Estimated by a model fitted to DFT

crystal	method	remark	result
Pnma NiGe(001) on P-4m2 CdZnTe2(100) [zincblende (110)]	ML-predicted r2SCAN+rVV10	this method failed a lab check: work of separation	work of separation (WoS) 0.77 J/m2
I4/mmm Hf3Te2(001) on R-3m RbSmO2(0001)	ML-predicted r2SCAN+rVV10	this method failed a lab check: work of separation	work of separation (WoS) 0.18 J/m2
YAlO3(110) on top of K2Te(111)	ML-predicted r2SCAN+rVV10	-	work of separation (WoS) 0.72 J/m2
Ni2Si(001) on top of WSe2(0001)	ML-predicted r2SCAN+rVV10	this method failed a lab check: work of separation	work of separation (WoS) 0.94 J/m2
Dy(10-10) on top of Ru7B3(10-10)	ML-predicted r2SCAN+rVV10	-	work of separation (WoS) 4.4 J/m2
B6O(10-11) on top of SrAgP(10-10)	ML-predicted r2SCAN+rVV10	-	work of separation (WoS) 1.07 J/m2
Al(111) on YTaO4(−111) (M′-fergusonite structure)	ML-predicted r2SCAN+rVV10	this method failed a lab check: a work of adhesion's change between two substrates	interfacial cleavage energy 0.9 J/m2
Co2MnGe(100) on top of LaPt2(110)	ML-predicted r2SCAN+rVV10	-	work of separation (WoS) 3.49 J/m2
Fd-3m MgSc2S4(110) on F-43m CdSe(110)	ML-predicted r2SCAN+rVV10	-	work of separation (WoS) 0.65 J/m2
Cd(0001) on top of MgB7(001)	ML-predicted r2SCAN+rVV10	this method failed a lab check: work of separation	work of separation (WoS) 1.56 J/m2
Hf(0001) on top of Ag2F(01-11)	ML-predicted r2SCAN+rVV10	-	work of separation (WoS) 3.77 J/m2
Rh(111) on top of NbPd3(112)	ML-predicted r2SCAN+rVV10	-	work of separation (WoS) 5.02 J/m2